Formula	Space group	Theory	Direct absorption onset at α = 10 μm⁻¹ [eV]
orthorhombic K2CsBTe3	Pmmn	ML-r²SCAN+rVV10 shifted to the HSE06 gap	3.04
trigonal Cr2Na2HAsO10	P3_2	ML-r²SCAN shifted to the HSE06 gap	4.59